Output of a DFT surrogate:

crystal & symmetry & functional & bulk modulus B [GPa] \\
\hline
BaNi₃Al₂ & P6/mmm, hexagonal & ML-r²SCAN & 94 \\